These calculated values have been blurred a little, so none is exact.

Here the activation energy for diffusion (Ea) for vacancy-assisted diffusion of substitutional molybdenum on niobium sites in cubic Nb (Im-3m, bcc) is given by approximate DFT (r2SCAN) as about 3.97 eV.
Q: What is the approximate DFT (r2SCAN) total energy with the impurity replacing Ge in the first atomic layer of Ge minus that with it at the main interface site for the Ge/Si(111) heterojunction with Mg on an interfacial Ge or Si site (1.95 × 10¹⁴ atoms per square centimeter)? A: about 0.3 eV.
Our approximate hybrid DFT (HSE06) estimate of the E_bind (isolated defects minus complex) for neutral defects for the fluorine-aluminum pair (F_O–Al_Hf) in monoclinic HfO2 is 5.70 eV.
The approximate r2SCAN+rVV10 with HSE06 band edges result for the valence band lineup (film measured from the substrate) of the cubic BN (110)/InTaO4 (110) interface is about 0.70 eV.
The approximate r2SCAN+rVV10 functional places the interfacial work of separation for a film of SiC (110) [F-43m] on orthorhombic BaTiO3 (100) at 3.08 J/m^2.
The predicted valence band lineup (bottom layer measured from the top layer) for a HfNCl/In2Se3-tet van der Waals heterostructure (remark: this method failed a lab check: barrier for holes), using approximate r2SCAN+rVV10 with HSE06 band edges, is about 2.28 eV.
For reference, the approximate r2SCAN with HSE06 band edges n-type barrier height for a Sr/ZnS (001) Schottky contact (remark: this method failed a lab check: a barrier's change between two contacts on one III–V crystal; this method failed a lab check: a barrier's change between two nitrides or other such compounds on Si or Ge) is 1.44 eV.
In the case of a LaOCl/HfNCl van der Waals heterostructure (remark: this method failed a lab check: barrier for holes), the valence band lineup (bottom layer measured from the top layer) from approximate r2SCAN+rVV10 with HSE06 band edges is about 0.75 eV.
According to approximate r2SCAN+rVV10 with HSE06 band edges, the p-type barrier height for LaSb (100) deposited on ZnO (10-10) (remark: this method failed a lab check: a barrier's change between two metals on one substrate) equals about 2.2 eV.
Turning to the W host with Y solute at T = 800 K, the approximate DFT (r2SCAN) grain-boundary segregation free energy ΔG_seg amounts to about -1.64 eV.
Evaluating the transition level ε(0/-2) measured from the VBM for the lanthanum-fluorine pair (La_Hf–F_O) in orthorhombic HfO2 (Pca21) with approximate hybrid DFT (HSE06) gives about 5.57 eV.
Note on a crystalline Ru3W/a-HfO2 stack (remark: a learned potential made the glass): unrelaxed work of separation with approximate DFT (r2SCAN) is about 1.98 J/m^2.
Here the valence band lineup (bottom layer measured from the top layer) for a SnSe2/MoSi2N4 van der Waals heterostructure (remark: this method failed a lab check: barrier for holes) is given by approximate r2SCAN+rVV10 with HSE06 band edges as 0.63 eV.
Checked the approximate DFT (r2SCAN) valence band lineup (Si measured from Si0.75Ge0.25) for the interface of Si on Si0.75Ge0.25(001) (remark: the alloy is an ordered stand-in) and got about -0.18 eV.
